All results below come from a machine-learned surrogate that estimates what the named method would give; none is a calculation or measurement. Some random noise has been added.

Turning to the Agᵢ-O(Si) associate in diamond cubic elemental silicon, the estimated HSE06 hybrid DFT pairing energy for neutral defects (energy cost of separating the pair) amounts to 2.22 eV.
The estimated HSE06 hybrid DFT value of the binding energy (positive if they attract) (between neutral defects) for the complex formed by interstitial vanadium and a substitutional Cl impurity in Si (silicon) is about 2.42 eV.
For interstitial B next to interstitial Ru in diamond cubic Si (Fd-3m), the binding energy (positive if they attract) (between neutral defects) expected from estimated HSE06 hybrid DFT is 1.6 eV.
For the Mo interstitial bound to a vacancy with one Bi on neighbouring lattice sites in diamond-cubic Ge (Fd-3m), the estimated HSE06 hybrid DFT sequential binding energy (energy with which the preformed neutral cluster holds one further neutral interstitial) is 2.4 eV.
In this work, the binding energy (neutral defects, isolated defects minus complex) for the N(Si)-Br(Si) complex in Si-I at the estimated HSE06 hybrid DFT level is 3.1 eV.
When an interstitial Mn atom added to a monovacancy with four Si substituted in its first shell in diamond-cubic Ge (Fd-3m) is treated with estimated HSE06 hybrid DFT, the incremental binding energy (separate cluster and interstitial minus the combined complex, all neutral) is 4.6 eV.
The value we adopt for the estimated HSE06 hybrid DFT binding energy for neutral pair from neutral constituents (> 0 is attractive) of the S-Zr pair (S_Si–Zr_Si) in silicon is 1.4 eV.
In this work, the interstitial trapping energy (energy before capture minus energy after, neutral charge states throughout) for the vacancy-dopant cluster Bi3V in diamond cubic Si (Fd-3m) with an extra C atom between lattice sites attached at the estimated HSE06 hybrid DFT level is 1.56 eV.
What does estimated HSE06 hybrid DFT give for the Eb (neutral defects, positive = bound) of the lithium–nitrogen complex (Li_Si–N_i) in Si-I? 2.2 eV.
At the estimated HSE06 hybrid DFT level, the complex binding energy (isolated defects minus complex) for neutral pair from neutral constituents for a nearest-neighbor Hf(i)–F(i) pair in Ge is about 1.93 eV.
Question: For Sr on Ge's site next to Y on Ge's site in diamond-cubic Ge (Fd-3m), what is the E_bind for neutral pair from neutral constituents (positive means attraction) in estimated HSE06 hybrid DFT? Answer: 2.7 eV.
Property: binding energy E$_b$ (positive means attraction) for neutral defects; system: Cu$_\text{i}$-Al$_\text{Si}$ in elemental silicon; estimated HSE06 hybrid DFT value: 1.31 eV.
In estimated HSE06 hybrid DFT, the association energy for neutral defects (positive if bound) associated with an Al interstitial defect adjacent to substitutional H on the Si site in zinc-blende SiGe (No. 216, ordered alloy structure) is about 4.3 eV.
According to estimated HSE06 hybrid DFT, the binding energy (energy released on pairing) for neutral defects for Ga on Ge's site next to Pt on Ge's site in diamond-cubic Ge (Fd-3m) equals 0.2 eV.
